Estimates, from a fitted model

# ML-estimated relative permittivity; ML-estimated high-frequency dielectric constant; ML-estimated band gap [eV]; ML-estimated incompressibility [GPa]; ML-estimated melting point [K]
Zr<sub>2</sub>SnSe<sub>6</sub> | 31.3 10.0 0.97 35.9 1307
CaZnSeO | 10.9 4.73 3.46 70 1585
Ba<sub>0.23</sub>Sr<sub>0.77</sub>Ti<sub>0.8</sub>Zr<sub>0.2</sub>O<sub>3</sub> | 324 5.1 3.43 144 1967
Zn<sub>2</sub>Yb<sub>3</sub>As<sub>3</sub>O<sub>14</sub> | 10.9 3.28 3.77 110 1695
NiBi<sub>2</sub>O<sub>4</sub> (P4/ncc) | 19.0 5.3 2.36 64 1328
BeFeSiO4(OH) (P21/c) | 9.5 3.37 2.83 119 1306
Ba0.78Sr0.22F2 | 7.6 2.14 10.26 60 1532
Ca2NbFeO6 | 36.3 5.0 2.05 166 2088
Ba<sub>2</sub>InNbSm<sub>0.0349</sub>Yb<sub>0.0011</sub>O<sub>6.054</sub> (Fm-3m) | 30.8 4.52 3.69 150 2289
Cd<sub>0.9</sub>Ba<sub>0.1</sub>TiO<sub>3</sub> | 127 5.5 3.36 175 1646
FeTeMoO<sub>6</sub> | 14.6 4.68 2.52 62 1035
Zn<sub>1.2</sub>Cd<sub>1.8</sub>Sb<sub>2</sub> | 27.8 19.2 0.33 47.4 782
Pr2CoPbO6 (P21/c) | 19.7 5.3 1.26 148 1740
Tl2Mn3Sn7Se15 | 28.4 11.3 0.88 35.1 956
BaFeW2O8 | 15.1 4.35 2.16 83 1442
Ba2YbNbCe0.018Te0.2O5.836 | 35.6 4.44 3.60 129 2386
Zr0.6Si0.4PbO3 | 62 4.72 3.65 87 1490
Ca0.83Sr0.17MnO3 | 37.1 7.1 1.45 180 1921
DyTeClO4 | 9.4 3.22 3.65 64 1424
Y<sub>4</sub>Hf<sub>2</sub>Pb<sub>3</sub>S<sub>13</sub> | 45.3 8.1 1.45 62 1585
Na<sub>2</sub>C<sub>2</sub>O<sub>5</sub> (Cc) | 5.5 2.17 6.40 34.8 803
Yb<sub>2</sub>FeSe<sub>4</sub> | 14.1 7.9 1.18 59 1515
VBr<sub>3</sub>O | 5.7 4.36 1.68 10.9 392
Zr<sub>3</sub>SnO<sub>8</sub> | 22.2 4.53 5.00 192 2316
BaCuIr<sub>2</sub>O<sub>6</sub> | 15.4 11.3 0.38 180 1576
La2SnPdO6 | 17.9 4.98 1.55 151 2001
EuScS3 | 18.2 7.7 1.37 77 1685
HoNbTiO<sub>6</sub> | 25.6 4.87 3.66 158 2006
N0.15C0.85 | 4.65 4.96 2.74 88 1444
BeAlGeO<sub>4</sub>(OH) | 7.1 2.89 6.38 137 1520
Sr<sub>1.9</sub>Ba<sub>0.1</sub>YbISm<sub>0.018</sub>O<sub>6.036</sub> | 15.9 3.65 3.30 92 1855
ReH<sub>6</sub>CCl<sub>3</sub>O<sub>4</sub> | 4.53 2.91 3.09 12.1 410